crystal	functional	unrelaxed work of separation [J/m²]
Pt3Sn(111)/1L indium monoselenide	ML-r2SCAN+rVV10	0.57
purple plague (111)/1L zirconium trisulfide	ML-r2SCAN+rVV10	1.83
zirconium carbide (100)/1L WSi2N4	ML-r2SCAN+rVV10	0.38
monolayer ZrS2 on RhTe2	ML-r2SCAN+rVV10	0.28
monolayer Bi2Te3 on Rh(110)	ML-r2SCAN+rVV10	3.25
arsenic(01-12)/1L germanium monosulfide	ML-r2SCAN+rVV10	0.40
ruthenium dioxide (110)/1L MoSi2N4	ML-r2SCAN+rVV10	0.39
titanium ditelluride/1L zirconium trisulfide	ML-r2SCAN+rVV10	0.28
Cu3Au(111)/1L bismuth oxybromide	ML-r2SCAN+rVV10	0.41
nickel(110)/1L tungsten diselenide	ML-r2SCAN+rVV10	1.23
purple plague (111)/1L platinum ditelluride	ML-r2SCAN+rVV10	0.92
monolayer WSSe (S side down) on Ag(111)	ML-r2SCAN+rVV10	0.65
monolayer GeSe on Ti2CCl2	ML-r2SCAN+rVV10	0.27
monolayer Sb2Te3 on Co(0001)	ML-r2SCAN+rVV10	1.46
iridium(110)/1L bismuth oxychloride	ML-r2SCAN+rVV10	0.78
cadmium(0001)/1L palladium diselenide	ML-r2SCAN+rVV10	0.52
gallium(010)/1L tin disulfide	ML-r2SCAN+rVV10	5.67
titanium diselenide/1L phosphorene	ML-r2SCAN+rVV10	0.29
aluminum(110)/1L WSSe (S side down)	ML-r2SCAN+rVV10	0.59
hafnium(0001)/1L antimony telluride	ML-r2SCAN+rVV10	3.56
cadmium(10-10)/1L MoSi2N4	ML-r2SCAN+rVV10	0.32
antimony(0001)/1L zirconium disulfide	ML-r2SCAN+rVV10	0.28
1T-TaSe2/1L bismuth oxychloride	ML-r2SCAN+rVV10	0.23
monolayer SnS2 on Co(10-10)	ML-r2SCAN+rVV10	5.77
palladium(111)/1L WSi2N4	ML-r2SCAN+rVV10	0.62
arsenic(01-12)/1L zirconium trisulfide	ML-r2SCAN+rVV10	0.35
monolayer SnSe2 on Os(0001)	ML-r2SCAN+rVV10	5.05
thallium(0001)/1L hafnium diselenide	ML-r2SCAN+rVV10	0.55
yttrium(0001)/1L platinum disulfide	ML-r2SCAN+rVV10	4.60
zirconium(10-10)/1L molybdenum disulfide	ML-r2SCAN+rVV10	3.11
osmium(0001)/1L α-In2Se3 (octahedral indium down)	ML-r2SCAN+rVV10	2.54
monolayer MoSi2N4 on Rh(110)	ML-r2SCAN+rVV10	0.82